A fitted model's guesses (not first-principles results)

Q: What does ML-DFT-r2SCAN give for Ir12GaN3 (R3m)?
A: The interband ε2 (3 eV) is 19.